Estimates, from a fitted model

For each compound: ML-estimated volume per atom V₀ [Å^3]; ML-estimated Debye temperature Θ_D [kelvins]; ML-estimated formation enthalpy [eV/atom]
NaTb2Ti2Ni2O10, 11.23 510 -2.9
Al6Dy2IrSi4, 18.89 408 -0.56
BReZr, 13.67 423 -0.66
Au2F15Li3O6V, 12.77 233 -1.6
Na2Ba2Ge3, 30.0 206 -0.49
Hf0.2Ti0.8, 18.56 304 -0.02
F6FeGa3KO3, 12.49 423 -2.6
AsCeCu2, 18.42 270 -0.72
PrMnAsSe (P4/nmm), 24.0 237 -1.4
NaTi6Cl13, 22.2 246 -1.8
C9H8Cl2HgN2, 12.15 202 -0.03
Lu2NiO5Sr, 12.63 366 -3.1
Br6CsPd, 33.1 115 -0.73
BH4C8BrF2, 12.60 223 -0.32
CrCsTe2, 32.3 176 -0.75
WRuO4, 10.93 475 -1.7
GeS0.03O0.97, 15.86 342 -1.4
TaCuO3F, 12.27 361 -2.4
Cu2F2O2Pd, 11.69 330 -1.2
AlLiO4Pd2, 10.28 485 -1.8
H4LiNO4Te (Pna21, No. 33), 10.67 297 -1.0
AgTbTe2, 29.1 182 -1.0
BiCsO7Si2Zn, 15.60 325 -2.4
F19Ga3Sr5, 13.58 350 -3.7
Br2O3S2 (P-1, No. 2), 22.2 161 -0.73
Br2Eu5H6O5, 15.74 256 -2.1
Cl3Cr4CuO2, 16.44 281 -1.4
Mg12Zr7, 22.6 335 -0.07
Cs2.7Rb0.3As11 (C2/c, No. 15), 34.3 135 -0.30
O7P2Ta, 14.11 435 -2.7
Cl2H6N2PdS4 (Cmcm, No. 63), 14.83 235 -0.28
La4MnIr3, 24.0 155 -0.55